Surrogate-model predictions

Formula; Symmetry; Case; Functional; Remark; Result
ferroelectric orthorhombic HfO₂; -; In substitutional on Hf neighboring a Ni interstitial; ML-estimated HSE06 hybrid DFT; shallow levels aren't counted; acceptor ionization energy (−1/0) 3.45 eV
alpha-Al2O3; R-3c; Mo on Al's site next to interstitial Be; estimated HSE06 hybrid DFT; -; binding energy of the complex ((Mo_Al–Beᵢ)⁺² formed from Mo_Al⁰ + Beᵢ⁺², > 0 is attractive) 0.36 eV
GaAs; -; Re substitutional on Ga neighboring a Si substitutional on As; ML-HSE06 hybrid DFT; -; binding energy of the complex ((Re_Ga–Si_As)⁰ formed from Re_Ga⁺¹ + Si_As⁻¹, > 0 is attractive) 0.56 eV
GaN; -; F interstitial neighboring a Na interstitial; surrogate HSE06 hybrid DFT; -; binding energy of the complex (neutral defects, > 0 is attractive) 3.37 eV
A-La₂O₃; -; B substitutional on La neighboring a Ba substitutional on La; ML-HSE06 hybrid DFT; -; binding energy of the complex ((B_La–Ba_La)⁻³ formed from B_La⁻² + Ba_La⁻¹, > 0 is attractive) 0.13 eV
Si; -; S substitutional neighboring a Cu interstitial; ML-HSE06 hybrid DFT; -; binding energy of the complex ((S_Si–Cuᵢ)⁰ formed from S_Si⁰ + Cuᵢ⁰, > 0 is attractive) 1.14 eV
monoclinic ZrO2; P21/c; Ba on Zr's site next to interstitial K; ML-estimated HSE06 hybrid DFT; -; binding energy of the complex (neutral defects, > 0 is attractive) 3.96 eV
InGaZnO4; P2/m; Re on Zn's site next to Ta on Zn's site, an ordered alloy; ML-estimated HSE06 hybrid DFT; shallow levels aren't counted; (+4/+5) level relative to the valence band maximum 1.68 eV